Rough figures, taken from calculations and perturbed at random.

For the energy relative to the main interface site (in place of As, in the interior of GaAs) for the In0.25Ga0.75As/GaAs(001) heterojunction with an interfacial Bi_As defect (1.56×10¹⁴ atoms/cm²), the approximate HSE06 value is about 0.04 eV.
Density functional theory with approximate r2SCAN puts the binding energy (positive if they attract) (C_S(0) + Nb_W(-1) → C_S–Nb_W(-1)) for the C–Nb complex (CS–NbW) in tungstenite (WS2) (P63/mmc, hexagonal) at -0.6 eV.
According to approximate HSE06, the transition level above valence band (+1/0) for the Al–N complex (AlC–NC) in diamond (C) equals about 0.12 eV.
Based on approximate r2SCAN with HSE06 band edges, the hole barrier for the CuGa2/AlGaN2(0001) metal-semiconductor junction (remark: this method failed its lab check) is estimated at about 1.5 eV.
Approximate r2SCAN puts the upper bound on the migration barrier (in all three dimensions) for diffusion of interstitial Zn in La2O3 (P-3m1, trigonal, hexagonal, neutral charge state) at 2.0 eV.
According to approximate r2SCAN, the energy relative to the main interface site (in place of Ga, in the second atomic layer of In0.5Ga0.5As) for Mn substituting for Ga or In at the In0.5Ga0.5As/InP(001) interface (1.43×10¹⁴ atoms/cm²) equals about -0.03 eV.
Within the approximate HSE06 approximation, the binding energy (positive if they attract) (between neutral defects) for the Li–Zn complex (LiGa–ZnGa) in monoclinic Ga2O3 takes the value 0.9 eV.
This section concerns diffusion of O-site Cl via O vacancies in HfSiO4 (I41/amd, tetragonal, zircon-type, 1+ charge state) (remark: At the highest saddle the closed shell isn't the lowest electronic state), whose top of the highest hop in which the guest moves in approximate HSE06 is about 3.8 eV.
What does approximate r2SCAN give for the segregation energy (from the interior of Si) of substitutional S on Ge or Si sites at the Si0.5Ge0.5/Si(001) interface (0.84×10¹⁴ atoms/cm²) (remark: the alloy is an ordered stand-in)? about -0.02 eV.
According to approximate r2SCAN+rVV10 with HSE06 band edges, the valence offset (film less substrate) for the Sm2O2Te(102)/NdSF(001) interface (remark: 4f levels left out) equals about 1.92 eV.
In the approximate HSE06 description of C on N's site next to Zr on Al's site in wurtzite AlN (P63mc), the transition level above valence band (+1/0) is about 1.24 eV.
The short answer is that the approximate r2SCAN vacancy formation energy for diffusion of Rh-site W via Rh vacancies in Rh (Fm-3m, cubic, fcc) is about 1.00 eV.
Here the metastable transition level above valence band (+2/+1) for S on N's site next to interstitial H in wurtzite GaN (P63mc) is given by approximate HSE06 as about 3.11 eV.
